Cs2SiF6 (P-3m1) by ML-r2SCAN => electron mass (along c) 0.5 m_e
Ba3ZnTiWO9 (P-1) by ML-r2SCAN => electron mass (along c) 2.3 m_e
orthorhombic Ca₃AsN (Pnma, no. 62) by ML-r2SCAN => electron mass (along c) 0.6 m_e
monoclinic Sr₅Sn₂Pb₅Br₂₄ (C2/m, no. 12) by ML-r2SCAN+rVV10 => electron mass (along c) 1.4 m_e
tetragonal Pb₂TeBr₂F₄ (I4/mmm, no. 139) by ML-r2SCAN+rVV10 => electron mass (along c) 0.5 m_e
tetragonal V₂GaCoB₃O₉ (P4̄m2, no. 115) by ML-r2SCAN+U => electron mass (along c) 9 m_e
orthorhombic Tl₃AtO₅ (Cmcm, no. 63) by ML-r2SCAN => electron mass (along c) 0.3 m_e
triclinic Ba₂LaGaTe₅ (P1̄, no. 2) by ML-r2SCAN+rVV10 => electron mass (along c) 0.6 m_e
hexagonal Rb₅LiAs₂ (P6₃/mmc, no. 194) by ML-r2SCAN+rVV10 => electron mass (along c) 0.19 m_e
rhombohedral KZn₄ScO₆ (R3̄m, no. 166) by ML-r2SCAN => electron mass (along c) 0.4 m_e
monoclinic Sr₃Pd₂O₆ (C2/c, no. 15) by ML-r2SCAN => electron mass (along c) 3 m_e
monoclinic Bi₂OSe₂ (C2/c, no. 15) by ML-r2SCAN => electron mass (along c) 0.4 m_e